Estimates for ideal, clean interfaces

{"compound": "B-terminated ScB2 (0001)–Pt (111) interface", "method": "ML-r²SCAN+rVV10", "remark": "this method has passed no lab check, and failed one on pairs that react", "work of separation W_sep [J/m²]": 4.8}
{"compound": "hexagonal WB2 (0001) on tetragonal Nb3Si (110)", "method": "ML-r²SCAN+rVV10", "work of separation W_sep [J/m²]": 6.3}